Estimates, from a fitted model

Table. ML-estimated Debye temperature θ_D [K].
BaAg2SnSe3.2Te0.8, 156
TaMo, 323
Ga5Pt, 291
BPCu, 538
CuIr2Te3.87S0.13, 159
BeBi, 217
K2SnP2, 220
Ho3Si4Pd4 (Immm), 324